* scheelite-type SrMoO4(001)/W(110) interface: ML-r2SCAN+rVV10 (remark: this method failed a lab check) interface separation energy 1.58 J/m2
* Ag(111) on PtSi(011) (MnP structure): ML-r2SCAN+rVV10 (remark: this method failed a lab check) interface separation energy 2.13 J/m2
* B-ended rhenium diboride-type ReB2(0001)/Ir(111) interface: ML-r2SCAN+rVV10 (remark: this method failed a lab check) interface separation energy 3.54 J/m2
* Mg-ended cubic perovskite-type KMgF3(001)/Cd(0001) interface: ML-r2SCAN+rVV10 (remark: this method failed a lab check) interface separation energy 0.37 J/m2
* bismite-type Bi2O3(010)/Ga(010) interface: ML-r2SCAN+rVV10 (remark: this method failed a lab check) interface separation energy 0.72 J/m2
* lithiophosphate-type Li3PO4(010)/Cu(001) interface: ML-r2SCAN+rVV10 (remark: this method failed a lab check) interface separation energy 0.60 J/m2
* Cr(110) on LiGaO2(010) (β-NaFeO2 structure): ML-r2SCAN+rVV10 (remark: this method failed a lab check) interface separation energy 2.20 J/m2
* monoclinic tungsten trioxide-type WO3(−101)/NiAl(110) interface: ML-r2SCAN+rVV10 (remark: this method failed a lab check) interface separation energy 0.80 J/m2
* Pt(001) on WC-ended W2C(110) (ζ-Fe2N structure): ML-r2SCAN+rVV10 (remark: this method failed a lab check) interface separation energy 4.87 J/m2
* Ti-ended 312 MAX-type Ti3AlC2(0001)/Ir(111) interface: ML-r2SCAN+rVV10 (remark: this method failed a lab check) interface separation energy 6.26 J/m2
* Hf-ended aluminium diboride-type HfB2(0001)/Rh(001) interface: ML-r2SCAN+rVV10 (remark: this method failed a lab check) interface separation energy 6.29 J/m2
* Na(110) on LiCl(001) (rock salt structure): ML-r2SCAN+rVV10 (remark: this method failed a lab check) interface separation energy 0.19 J/m2
* Hf-ended orthorhombic perovskite-type SrHfO3(101)/Cd(0001) interface: ML-r2SCAN+rVV10 (remark: this method failed a lab check) interface separation energy 0.73 J/m2
* C40-type NbSi2(11−21)/Nb(110) interface: ML-r2SCAN+rVV10 (remark: this method failed a lab check) interface separation energy 4.29 J/m2
* rock salt-type ZrC(110)/Cu(001) interface: ML-r2SCAN+rVV10 (remark: this method failed a lab check) interface separation energy 3.41 J/m2
* ζ-Fe2N-type Mo2C(101)/Ga(010) interface: ML-r2SCAN+rVV10 (remark: this method failed a lab check) interface separation energy 2.98 J/m2
* Pt(001) on TaC(110) (rock salt structure): ML-r2SCAN+rVV10 (remark: this method failed a lab check) interface separation energy 4.96 J/m2
* zircon-type YPO4(100)/Ir(001) interface: ML-r2SCAN+rVV10 (remark: this method failed a lab check) interface separation energy 1.02 J/m2
* TiO2(101) (rutile type)/K(110) interface: ML-r2SCAN+rVV10 (remark: this method failed a lab check) interface separation energy 1.00 J/m2
* orthorhombic perovskite-type NaTaO3(010)/Na(110) interface: ML-r2SCAN+rVV10 (remark: this method failed a lab check) interface separation energy 0.58 J/m2
* rock salt-type ScN(001)/Zr(0001) interface: ML-r2SCAN+rVV10 (remark: this method failed a lab check) interface separation energy 2.12 J/m2
* B-ended aluminium diboride-type TiB2(0001)/Ni(111) interface: ML-r2SCAN+rVV10 (remark: this method failed a lab check) interface separation energy 5.13 J/m2
* C(111) (diamond type)/Pd(111) interface: ML-r2SCAN+rVV10 (remark: this method failed a lab check) interface separation energy 2.15 J/m2
* NiAl(110) on MoO2(100) (tugarinovite structure): ML-r2SCAN+rVV10 (remark: this method failed a lab check) interface separation energy 1.62 J/m2